Approximate values: calculated results with some random noise added.

Modelling an Al-on-Y substitution neighboring a N-on-O substitution in C-type yttrium sesquioxide with approximate r²SCAN, one finds that the lowest energy found relative to the nearest-neighbour configuration for defects 4.0 Å apart in charge state -1 is 0.3 eV.
The value we adopt for the approximate r2SCAN+rVV10 separation work of tetragonal AgInS₂ (101) on top of tetragonal InGaSb₂ (100) [zincblende (110)] is 0.95 J/m2.
Turning to Al- or Ga-site Mg at the Al₀.₅Ga₀.₅As-on-GaAs(001) interface (1.56×10¹⁴ cm⁻²), the approximate r²SCAN ΔE_seg (GaAs bulk → interface) amounts to about 0.00 eV.
Turning to Ge in Co at 700 K, the approximate r²SCAN grain boundary segregation energy for the lowest-energy site amounts to -0.33 eV.
As for R-3m KLaO2(0001) on P63/m Si3N4(0001), the conduction band offset Ec(KLaO₂) − Ec(Si₃N₄) with approximate r2SCAN+rVV10 with HSE06 band edges comes out at about -1.48 eV.
Density functional theory with approximate HSE06 puts the binding energy of the complex (Li_Ga⁻ + N_O⁺ → (Li_Ga–N_O)⁰, positive means attraction) for a Li-on-Ga substitution neighboring a N-on-O substitution in monoclinic gallium sesquioxide at 1.7 eV.
Note on a Hf-on-La substitution neighboring a N-on-O substitution in hexagonal lanthanum sesquioxide: lowest energy found relative to the nearest-neighbour configuration for defects 5.39 Å apart in charge state 0 with approximate r²SCAN is 0.39 eV.
Question: For Cu migration by the interstitial mechanism in HfO2 (Pca21, polar orthorhombic, charge +2, unpaired electrons: 1), what is the migration energy along [0 0 1] in approximate HSE06? Answer: about 2.12 eV.
With approximate r2SCAN+rVV10, the separation work for Ia-3 AgSbF6(100) on P63mc AlN(10-10) is 1.68 J/m2.
The 3D migration barrier for F migration by the vacancy mechanism in Al2O3 (R-3c, corundum, on O's site, paired with a vacancy of O, charge +3) (remark: The guest and the vacancy have formal charges of one sign, so they may repel, and be kept together only by the definition), according to approximate HSE06, is about 1.78 eV.
The table lists the approximate r²SCAN grain boundary segregation energy for the lowest-energy site for Zn in Ta at 800 K as -0.92 eV.
With approximate HSE06, the 3D migration barrier for K migration by the interstitial mechanism in CdTe (F-43m, zinc-blende, charge +1) is about 1.04 eV.
Next is a bilayer with Bi₂Se₃ on top of GeSe (remark: unreliable, as it has next to no gap; this method failed a lab check: barrier for holes), where approximate r2SCAN+rVV10 with HSE06 band edges puts the valence band offset Ev(GeSe) − Ev(Bi₂Se₃) at about 1.64 eV.
For a Ge-on-Zr substitution neighboring a Nb-on-Zr substitution in monoclinic zirconium(IV) oxide (P2₁/c), approximate HSE06 gives the binding energy of the complex (Fermi level at the host's own trapped hole's level, positive means attraction) as -0.20 eV.
For the highest transition-state energy among solute hops of V_Ta-mediated Ni_Ta diffusion in rock-salt tantalum(IV) carbide (Fm3̄m), approximate r²SCAN yields about 0.46 eV.
